{"formula": "Cs4HgGa12Sb6P4", "sg": "#148", "xc": "ML-r²SCAN", "ion-clamped dielectric constant (r²SCAN)": 15}
{"formula": "TmP (thulium phosphide)", "sg": "#186", "case": "(10-10) surface", "xc": "an ML model of the study of adsorption in HSE06+D4 (starting from r2SCAN's structures)", "energy change on hydrogen adsorption using the HSE06 hybrid functional with Grimme's D4 dispersion [eV]": 0.0}
{"formula": "PbLu2S4", "sg": "R-3m", "xc": "ML-r²SCAN", "optical dielectric constant": 6.9}
{"formula": "Hf2NbAu", "sg": "Cmcm", "case": "(221) surface", "xc": "ML-r²SCAN", "vacuum work function [eV]": 4.2}